Q: What does ML-r2SCAN meta-GGA give for the (100) surface of NiPt4Ga (space group Cmmm)?
A: The E$_{vac}$ − E$_{F}$ is 5.13 eV.

Q: What does ML-r²SCAN+rVV10 give for the (021) surface of Th4AuAs3 (space group Cmcm)?
A: The E$_{vac}$ − E$_{F}$ is 3.29 eV.

Q: What does ML-DFT (PBEsol) give for the (310) surface of KMoO3 (space group Pm-3m)?
A: The E$_{vac}$ − E$_{F}$ is 3.63 eV.

Task: estimate the ML-r²SCAN+rVV10 result for the (10-2) surface of In$_{2}$GaCoPd$_{2}$ (space group Pm, No. 6).
Answer: E$_{vac}$ − E$_{F}$ 4.42 eV

Task: estimate the ML-r²SCAN+rVV10 result for the (40-1) surface of PdNb$_{2}$Se$_{6}$ (space group C2/m, No. 12).
Answer: E$_{vac}$ − E$_{F}$ 5.41 eV

Q: What does ML-r2SCAN meta-GGA give for the (331) surface of LaCu$_{2}$Al (space group Fm-3m, No. 225)?
A: The E$_{vac}$ − E$_{F}$ is 2.84 eV.

Task: estimate the ML-r2SCAN meta-GGA result for the (100) surface of Zr$_{4}$Tl (space group I4/m, No. 87).
Answer: E$_{vac}$ − E$_{F}$ 3.46 eV

Q: What does ML-r2SCAN meta-GGA give for the (102) surface of AcPd$_{2}$Sn$_{2}$ (space group I4/mmm, No. 139)?
A: The E$_{vac}$ − E$_{F}$ is 3.60 eV.

Q: What does ML-r2SCAN meta-GGA give for the (31-2) surface of La2Co3Ru (space group C2/m)?
A: The E$_{vac}$ − E$_{F}$ is 2.95 eV.

Task: estimate the ML-r2SCAN meta-GGA result for the (121) surface of BeAl (space group Pbcm, No. 57).
Answer: E$_{vac}$ − E$_{F}$ 4.33 eV

Task: estimate the ML-r2SCAN meta-GGA result for the (0001) surface of Cu$_{2}$MoO$_{3}$ (space group P3, No. 143).
Answer: E$_{vac}$ − E$_{F}$ 5.06 eV

Task: estimate the ML-r2SCAN meta-GGA result for the (151) surface of CaMg$_{2}$Ga (space group Cmcm, No. 63).
Answer: E$_{vac}$ − E$_{F}$ 3.34 eV

Q: What does ML-r2SCAN meta-GGA give for the (101̄1) facet of trigonal holmium erbium nickel boride Ho₂ErNi₁₂B₃ (space group P321, no. 150)?
A: The E$_{vac}$ − E$_{F}$ is 3.96 eV.

Q: What does ML-r2SCAN meta-GGA give for the (011) surface of SrMg$_{4}$Ir (space group Pmma, No. 51)?
A: The E$_{vac}$ − E$_{F}$ is 2.79 eV.

Task: estimate the ML-r2SCAN meta-GGA result for the (110) surface of SiW3 (space group Cmcm).
Answer: E$_{vac}$ − E$_{F}$ 4.66 eV

Task: estimate the ML-r2SCAN meta-GGA result for the (110) surface of Y$_{2}$Pd$_{6}$B (space group Fm-3m, No. 225).
Answer: E$_{vac}$ − E$_{F}$ 3.99 eV